β-AlGaO3/β-Al1.5Ga0.5O3 on β-Al0.5Ga1.5O3(010) / an ML model of a dielectric-dependent hybrid + spin-orbit coupling (remark: this method failed a lab check) / band offset CBM(β-Al₁.₅Ga₀.₅O₃) − CBM(β-AlGaO₃) 0.39 eV
β-Al0.5Ga1.5O3/β-InLuO3 on β-Al1.5In0.25Ga0.25O3(−201) / an ML model of a dielectric-dependent hybrid + spin-orbit coupling (remark: this method failed a lab check) / band offset CBM(β-InLuO₃) − CBM(β-Al₀.₅Ga₁.₅O₃) -0.10 eV